Surrogate-model predictions

crystal & theory & remark & result \\
\hline
tin(101)/dicobalt boride (110) interface & ML-estimated r2SCAN+rVV10 & - & separation work 3.5 J m⁻² \\
platinum digermanide (101)/lead telluride (110) interface & ML-estimated r2SCAN+rVV10 & this method failed a lab check: work of separation & separation work 0.9 J m⁻² \\
Hf$_{5}$Te$_{4}$(100)/sodium(111) interface & ML-estimated r2SCAN+rVV10 & - & separation work 0.5 J m⁻² \\
yttrium monosilicide (010)/ytterbium disilicide (10$\bar{1}$1) interface & ML-estimated r2SCAN+rVV10 & - & separation work 1.8 J m⁻² \\
nickel monoboride (111)/orthorhombic calcium stannate (010) interface & ML-estimated r2SCAN+rVV10 & this method failed a lab check: work of separation & separation work 1.8 J m⁻² \\
Fm-3m SnTe(100) on Pm-3m Mg3NF3(100) & ML-estimated r2SCAN+rVV10 & - & separation work 0.5 J m⁻² \\
copper indium telluride (110)/RbTmS$_{2}$(10$\bar{1}$4) interface & ML-estimated r2SCAN+rVV10 & - & separation work 0.5 J m⁻² \\
dirhodium phosphide (100)/niobium-tin(110) interface & ML-estimated r2SCAN+rVV10 & - & separation work 5.6 J m⁻² \\
GaO$_{2}$H(100)/Si$_{2}$CN$_{4}$(100) interface & ML-estimated r2SCAN+rVV10 & - & separation work 1.4 J m⁻² \\
CuAu(101)/titanium monoboride (210) (FeB structure) & ML-estimated r2SCAN+rVV10 & this method has passed no lab check, and failed one on pairs that react & ideal work of separation (W$_{sep}$) 3.3 J m⁻² \\
vanadium(110)/nickel ferrite (100) [spinel (110)] interface & ML-estimated r2SCAN+rVV10 & this method failed a lab check: work of separation & separation work 3.6 J m⁻² \\
cerium(111)/tantalum hemicarbide (01$\bar{1}$1) (anti-CdI2 structure) & ML-estimated r2SCAN+rVV10 & this method has passed no lab check, and failed one on pairs that react & ideal work of separation (W$_{sep}$) 3.2 J m⁻² \\
YAg(100)/lithium zinc nitride (110) interface & ML-estimated r2SCAN+rVV10 & this method failed a lab check: work of separation & separation work 2.4 J m⁻² \\
Pm-3m VIr3(110) on Pm-3m LaZn(100) & ML-estimated r2SCAN+rVV10 & - & separation work 4.4 J m⁻² \\
antimony(0001)/strontium molybdate(IV) (110) (cubic perovskite structure) & ML-estimated r2SCAN+rVV10 & this method has passed no lab check, and failed one on pairs that react & ideal work of separation (W$_{sep}$) 0.5 J m⁻² \\
β-Co(100)/Cu$_{2}$MgSiS$_{4}$(010) interface & ML-estimated r2SCAN+rVV10 & this method failed a lab check: work of separation & separation work 1.5 J m⁻² \\
GaO$_{2}$H(100)/zirconium silicate (110) interface & ML-estimated r2SCAN+rVV10 & - & separation work 1.3 J m⁻² \\
magnesium germanium arsenide (110)/SrCuAs(10$\bar{1}$2) interface & ML-estimated r2SCAN+rVV10 & - & separation work 1.2 J m⁻² \\
Pm-3m HoMg(110) on Im-3m Mo(110) & ML-estimated r2SCAN+rVV10 & - & separation work 3.1 J m⁻² \\
Au(111) on Ti2N(101) (anti-rutile structure) & ML-estimated r2SCAN+rVV10 & this method has passed no lab check, and failed one on pairs that react & ideal work of separation (W$_{sep}$) 3 J m⁻² \\
Zr$_{5}$Si$_{3}$(10$\bar{1}$0)/niobium digermanide (10$\bar{1}$0) interface & ML-estimated r2SCAN+rVV10 & - & separation work 3.6 J m⁻² \\
Zr$_{5}$Al$_{3}$C(10$\bar{1}$0)/strontium stannate (001) interface & ML-estimated r2SCAN+rVV10 & this method failed a lab check: work of separation & separation work 3.5 J m⁻² \\
nickel germanide (101)/platinum ditelluride (0001) interface & ML-estimated r2SCAN+rVV10 & - & separation work 1.3 J m⁻² \\
dihafnium sulfide (10$\bar{1}$2)/monoclinic zirconia(11$\bar{1}$) interface & ML-estimated r2SCAN+rVV10 & this method failed a lab check: work of separation & separation work 2.2 J m⁻² \\